Estimates, from a fitted model

For each compound: ML-estimated band gap energy [electronvolts]; ML-estimated highest optical mode frequency [THz]
Ga0.74Hg0.1Sb0.9Te0.26 is 0.61 6.94
La0.25Y0.75Bi2ClO4 is 2.39 16.4
Ag2S10Sc3Tl3Y2 is 1.66 9.98
Rb0.95Cs0.05AuI3 is 1.08 5.34
BiBrFeSe2 is 0.94 7.76
B10Cl3H7S3 (P-1) is 4.50 92.5
HoLiS2 is 3.50 9.57
GaP0.98Sb0.02 is 2.18 11.2
NaSmP2S5.7Se0.3 (P21/c) is 2.53 17.3
Al0.5Ga0.6As0.4P0.5 is 1.98 13.0
K2BaH8C2O10 is 6.25 98.2
In1.7Ga0.3HgSe4 is 1.48 7.26
Sn0.57Pb2.43O4 is 2.54 18.7
Ag3AlIn2Se6 is 1.67 10.5
FeTa2PO5 is 1.18 24.5
Ag8Al5ClO15 is 2.64 25.8
I2O12Tb5 is 3.62 22.4
Ba1.84Pb0.16SnTe5 is 0.70 5.73
Ag2Ba3O8Sn2 is 2.79 19.4
Ge3Ir2Se3 (R-3) is 0.74 8.89
SrHg2N4 is 1.53 35.7
F14Pb2Te is 4.06 20.6
ClGdO4Y2 is 5.30 18.6
As5In6Sb is 0.23 6.60
As4Eu3In2 is 0.29 5.96
GaAs0.62P0.38 is 1.88 10.8
Sr0.2Ca0.8O is 6.27 12.7
Ba2As1.74Bi0.26Se5 is 1.34 8.34
Ag2GeHgTe4 is 0.39 6.71
Sr0.08Ba0.92Sc2Si3O10 is 6.39 32.0
Nd2O6TiZn is 3.43 21.0
CdNaSb is 0.50 4.87